Machine-learning estimates, not calculations

At the estimated r2SCAN+rVV10 level, F-43m TiPtGe(100) on F-43m ZnSe(110) shows a work of separation of 1.17 J/m². At the estimated r2SCAN+rVV10 level, the PrPt2(100)/GeSe(001) interface (remark: this method failed a lab check: work of separation) shows a work of separation of 1.95 J/m².